Estimates, from a fitted model

Columns: ML-estimated energy gap [eV]; ML-estimated optical dielectric constant
LiO6SbTe2, 3.81 4.16
Mg2N3V, 2.48 5.7
BaPrFe0.66Al0.34MnO5.15, 1.89 4.87
Mn2MoO7Te, 3.05 4.06
Eu0.3Fe1.7O3, 1.91 6.1
AsGdNa2O4Zn3, 2.00 5.4
Cs2Cu2PS4, 2.94 4.71
SiTe4Ti, 0.47 12.3
Sb1.9As0.1Te3, 0.31 48.9
B2C2Mg, 2.11 7.8
BaCu2F11K5, 3.69 2.11
NaZn2CrCl2O3, 2.93 3.21
La8Sb2O15, 3.57 4.27
Ag6AsBrS5, 1.39 6.6
LiCoHS0.05Se0.95O5, 3.57 2.92
KMoO21TaV6, 2.30 4.33
Co6PS5Br, 0.78 10.7
Pb3Nb2Se8, 1.07 11.8
PdBi2S4, 0.73 12.2
Sr0.08Mg1.92SiO4, 8.19 2.74
FeO6VZn2, 2.02 4.56
O6S2Si, 6.77 2.79
In0.94Ga0.06As0.533Sb0.467, 0.20 13.4
BFeO4Pt [Pnma, no. 62], 1.80 5.6
As2Se1.2S1.8, 2.07 7.6
Cu0.2Ba0.8SrZrTiO6, 2.65 4.73
AsNb2Rb3S11, 2.04 4.88
BrCl, 2.50 4.34
Sr3GaSb2.2P0.8, 0.78 9.6
S3Sn, 1.96 7.1
Ta0.08Sb0.92O2 [C2/c, no. 15], 3.18 4.74
Fe0.95Ga0.05H10N2OCl5, 3.05 2.81